A fitted model's guesses.

When Cr2O8PaZn in F222 is calculated with ML-HSE, the estimated band gap is 2.02 eV.
We ran ML-HSE on Cl6CsOs in R-3m and found that its estimated band gap is 2.21 eV.
When HSSc in Pmmn is calculated with ML-DD-RSH-CAM with spin-orbit coupling, the estimated band gap is 2.51 eV.
When TlInAgO3F in P-3 is calculated with ML-HSE, the estimated band gap is 0.72 eV.
We ran ML-HSE on CoNRh in I4mm and found that its estimated band gap is 0.00 eV.
We ran ML-GW (G₀W₀@r2SCAN) on S3Sr2Zn in Cc and found that its estimated band gap is 4.17 eV.
When InO8Rb4Tl3 in R-3m is calculated with ML-HSE, the estimated band gap is 2.07 eV.
We ran ML-HSE on MgGe2Sc2O8 in P-1 and found that its estimated band gap is 5.56 eV.
We ran ML-HSE on Cd2GaLiS4 in I-4 and found that its estimated band gap is 3.02 eV.
We ran ML-HSE on AlGaIn2P4 in I-42m and found that its estimated band gap is 2.18 eV.
We ran ML-HSE on MoO48Sc15W16 in P1 and found that its estimated band gap is 2.08 eV.
We ran ML-HSE on LaLu3O6 in Ia-3 and found that its estimated band gap is 5.00 eV.
When CeO6Th2 in P-3m1 is calculated with ML-HSE, the estimated band gap is 3.55 eV.
We ran ML-HSE on Lu2MnO4 in Cccm and found that its estimated band gap is 3.05 eV.
When Nd2Sn2S7 in P-1 is calculated with ML-GW (G₀W₀@r2SCAN) (remark: 4f levels left out), the estimated band gap is 2.48 eV.
When Au6Ga3Rb6Sb2Se12 in P1 is calculated with ML-G0W0 with spin-orbit coupling, the estimated band gap is 2.00 eV.
When Bi8Cs10La2PoTe22 in C2/m is calculated with ML-HSE, the estimated band gap is 1.60 eV.
We ran ML-HSE on Cl6HgRb2Sn in R-3 and found that its estimated band gap is 1.53 eV.
When AlBi2Ga4KZn in C2/m is calculated with ML-HSE, the estimated band gap is 0.00 eV.
When O23Sr4Ta8Ti2V3 in Cc is calculated with ML-HSE, the estimated band gap is 1.28 eV.
When C2H8NCl in P21/m is calculated with ML-HSE, the estimated band gap is 7.19 eV.
When Si15H24Cl2NiN24O8 in R3 is calculated with ML-HSE, the estimated band gap is 5.04 eV.
We ran ML-HSE on Al3Ba3N5 in P213 and found that its estimated band gap is 3.02 eV.
When FHf5O29YZr10 in P1 is calculated with ML-DD-r2SCANH with spin-orbit coupling, the estimated band gap is 2.15 eV.
We ran ML-HSE on Ca5N5Pa in C2/m and found that its estimated band gap is 1.08 eV.
When SrTe3Tl4 in I4/mcm is calculated with ML-HSE, the estimated band gap is 0.69 eV.
We ran ML-HSE on Fe14O24Zn3 in P21/c and found that its estimated band gap is 2.82 eV.
We ran ML-HSE on F6OsSn in P-1 and found that its estimated band gap is 2.20 eV.
We ran ML-HSE on K3Al2H9 in P63/mmc and found that its estimated band gap is 4.09 eV.
We ran ML-HSE on O48Pt7SnSr8Te8 in P312 and found that its estimated band gap is 4.02 eV.
When Ag2Hg3Nb2O15Sr6 in R-3m is calculated with ML-HSE, the estimated band gap is 2.84 eV.
We ran ML-HSE on AgBiIrO6Ru in P4mm and found that its estimated band gap is 0.14 eV.